Output of a DFT surrogate.

1. Co80B11Ta9 metallic glass: ML-r2SCAN meta-GGA (remark: a learned potential made the glass) density 9.88 g/cm3
2. a-ZrO2–WO3 (59 mol% ZrO2, 41 mol% WO3): ML-r²SCAN+rVV10 (remark: a learned potential made the glass) density 5.73 g/cm3
3. a-Al2O3–ZrO2–La2O3 (44.7 mol% Al2O3, 48.5 mol% ZrO2, 6.8 mol% La2O3): ML-r²SCAN+rVV10 (remark: a learned potential made the glass) density 4.38 g/cm3
4. amorphous Ti51Zr21Lu16Ta12 oxide: ML-r²SCAN+rVV10 (remark: a learned potential made the glass) density 5.77 g/cm3
5. a-Si0.6Ta0.4O0.99N0.81: ML-r²SCAN+rVV10 (remark: a learned potential made the glass) density 5.49 g/cm3
6. amorphous Te24Sb19Se26S31: ML-r²SCAN+rVV10 (remark: a learned potential made the glass) density 4.62 g/cm3
7. a-Ti0.53Y0.47O0.71N0.71: ML-r²SCAN+rVV10 (remark: a learned potential made the glass) density 4.67 g/cm3
8. amorphous Nb79La21 oxide: ML-r²SCAN+rVV10 (remark: a learned potential made the glass) density 4.83 g/cm3
9. a-Sc2O3–La2O3–HfO2 (45.2 mol% Sc2O3, 28.7 mol% La2O3, 26.1 mol% HfO2): ML-r²SCAN+rVV10 (remark: a learned potential made the glass) density 5.72 g/cm3
10. amorphous Zn56Sn22Al17Ga5 oxide: ML-r²SCAN+rVV10 (remark: a learned potential made the glass) density 5.48 g/cm3
11. amorphous Sn86Zn11Hf3 oxide: ML-r²SCAN+rVV10 (remark: a learned potential made the glass) density 6.60 g/cm3
12. a-S42Ge30Ga17Te11: ML-r²SCAN+rVV10 (remark: a learned potential made the glass) density 4.04 g/cm3
13. amorphous Ge3S61Se36: ML-r²SCAN+rVV10 (remark: a learned potential made the glass) density 2.87 g/cm3
14. a-Se75As16Ge9: ML-r²SCAN+rVV10 (remark: a learned potential made the glass) density 4.26 g/cm3
15. a-Nb2O5–TeO2 (40.8 mol% Nb2O5, 59.2 mol% TeO2): ML-r²SCAN+rVV10 (remark: a learned potential made the glass) density 4.83 g/cm3
16. Zr56Au22Y11Cu11 metallic glass: ML-r2SCAN meta-GGA (remark: a learned potential made the glass) density 8.63 g/cm3